At the ML-r2SCAN+rVV10 with HSE06 band edges level, monolayer SnS2 on MoSi2(110) (remark: this method failed a lab check) shows a φ_Bn of 0.3 eV.

At the ML-r2SCAN+rVV10 with HSE06 band edges level, ML ZrS3 contacted by ZrN (100) (remark: this method failed a lab check) shows a φ_Bn of 0.2 eV.

According to ML-r2SCAN+rVV10 with HSE06 band edges, monolayer WSSe (Se side down) on Pd(110) (remark: this method failed a lab check) has a φ_Bn of 1.2 eV.

At the ML-r2SCAN+rVV10 with HSE06 band edges level, ML GeSe contacted by In (101) (remark: this method failed a lab check) shows a φ_Bn of 0.7 eV.

At the ML-r2SCAN+rVV10 with HSE06 band edges level, ML PtTe2 contacted by Td-WTe2 (remark: this method failed a lab check) shows a φ_Bn of 0.8 eV.

At the ML-r2SCAN+rVV10 with HSE06 band edges level, ML HfSe2 contacted by ZrTe2 (remark: this method failed a lab check) shows a φ_Bn of 0.3 eV.

According to ML-r2SCAN+rVV10 with HSE06 band edges, ML BiOI contacted by PdTe2 (remark: this method failed a lab check) has a φ_Bn of -0.1 eV.

According to ML-r2SCAN+rVV10 with HSE06 band edges, ML α-In2Se3 (tetrahedral In down) contacted by Pb (111) (remark: this method failed a lab check) has a φ_Bn of 0.1 eV.

At the ML-r2SCAN+rVV10 with HSE06 band edges level, monolayer antimonene on CoSi2(110) (remark: this method failed a lab check) shows a φ_Bn of 0.8 eV.

According to ML-r2SCAN+rVV10 with HSE06 band edges, ML h-BN contacted by Ir (111) (remark: this method failed a lab check) has a φ_Bn of 3.8 eV.

At the ML-r2SCAN+rVV10 with HSE06 band edges level, ML TiS3 contacted by IrTe2 (remark: this method failed a lab check) shows a φ_Bn of 0.5 eV.

According to ML-r2SCAN+rVV10 with HSE06 band edges, monolayer MoS2 on NbC(100) (remark: this method failed a lab check) has a φ_Bn of 0.2 eV.

According to ML-r2SCAN+rVV10 with HSE06 band edges, ML arsenene contacted by TiTe2 (remark: this method failed a lab check) has a φ_Bn of 1.3 eV.

At the ML-r2SCAN+rVV10 with HSE06 band edges level, ML ZrS3 contacted by ZrSiTe (remark: this method failed a lab check) shows a φ_Bn of 0.3 eV.

According to ML-r2SCAN+rVV10 with HSE06 band edges, monolayer GeS on VSe2 (remark: this method failed a lab check) has a φ_Bn of 1.9 eV.

At the ML-r2SCAN+rVV10 with HSE06 band edges level, ML SnSe contacted by TiSe2 (remark: this method failed a lab check) shows a φ_Bn of 1.5 eV.